# Values estimated by a neural network for known or invented materials (not simulated directly)

tetragonal Ta₆Co₇Ni₂H₂Au (I4/mmm)
functional: ML-r²SCAN
ε2 at 633 nm: 24.4

rhombohedral zinc iron lutetium oxide Zn₂Fe₃LuO₈ (R3̄m)
functional: ML-r²SCAN+U
highest spin moment in any atom-centred sphere: 4.01 μ_B